Estimates, from a fitted model

For each compound: ML-estimated band gap [electron volts]; ML-estimated linear thermal expansion coefficient [10⁻⁶ K⁻¹]; ML-estimated highest optical phonon frequency [cm^-1]
AlN$_{0.96}$As$_{0.04}$: 5.4 3.8 758
AgCrGe$_3$Se$_8$: 1.2 10 334
Ni$_{0.8}$Cd$_{0.2}$O: 2.9 12 509
Ni$_2$In$_4$Al$_3$Dy$_9$S$_{26}$: 1.8 11 439
K$_{0.1}$Cs$_{1.9}$Ba$_3$P$_4$O$_{14}$: 6.4 20 1142
Cd$_{0.52}$Zn$_{0.48}$Se: 2.1 6.0 218
ZnGdOS: 3.1 12 513
Zn$_{0.88}$Cd$_{0.12}$S: 3.4 7.0 341
La$_{0.95}$Ti$_{0.05}$Fe$_{0.9}$Pb$_{0.1}$O$_3$: 2.2 10 671
WS$_{0.2}$Se$_{1.8}$: 1.7 8 375
Pa$\bar{3}$ Ru$_{0.91}$Ir$_{0.09}$Se$_2$: 0.8 9 296
AgGdHgS$_3$: 2.1 12 311
SnAg$_2$Te$_3$: 0.23 10 186
RbCr$_{0.05}$SbS$_{1.95}$O$_8$: 3.0 22 1228
Na$_2$Zr$_{0.2}$Hf$_{0.8}$Se$_3$: 2.1 23 244
R-3m RbGd0.8Nd0.2S2: 3.7 16 270
AgAl0.96Ga0.04Te2: 2.2 7.2 319
GaInZnGeSe$_6$: 2.2 10 301
SnMoO3: 1.2 11 711
Re$_2$MnTa$_3$Nd$_3$O$_{20}$: 2.0 6.6 920
Na$_{0.4}$Tl$_{0.6}$CrSe$_2$: 0.70 15 264
scandium tantalate: 5.1 4.8 848
Cd$_3$Bi$_2$S$_2$Cl$_8$: 3.1 22 321
Nd$_2$HgS$_4$: 2.1 9 327
CeOSbS$_2$: 1.0 14 481
Zr$_2$N$_2$O: 2.9 6.9 715
RuSeS: 1.1 8 392
K$_5$Li$_6$Ca$_{11}$O$_{22}$: 4.0 17 680
Cu$_{1.21}$Ag$_{0.79}$ZnSnS$_4$: 1.5 9 357
YbRbSiS$_4$: 2.4 17 561
NaK2Cr6As3Sb4: 0.38 19 290
WY$_5$SrCl$_3$O$_{10}$: 3.9 11 769